Crystal  Symmetry  Theory  Predicted electronic band gap [eV]
CaMg2S3  P-3m1  ML-GW (G₀W₀@HSE06)  4.84
rhombohedral In₄La₂Ge₂O₁₃  R3m  ML-DFT-HSE06  3.39
triclinic AuRu₁₁O₄₈ (gold ruthenium oxide)  P1  ML-DFT-HSE06  1.76
orthorhombic HgCd₂Te₃ (mercury cadmium telluride)  Imm2  ML-DFT-HSE06  0.95
monoclinic TiCo₂Te₆ (titanium cobalt telluride)  C2/m  ML-DFT-HSE06  0.00
monoclinic BaZnSnSe₄ (barium zinc tin selenide)  Cc  ML-DFT-HSE06  2.52
Rb2Ta2WTeO12  C2/m  ML-DFT-HSE06  4.25
orthorhombic TiPb₂O₆ (titanium lead oxide)  Cmm2  ML-DFT-HSE06  1.69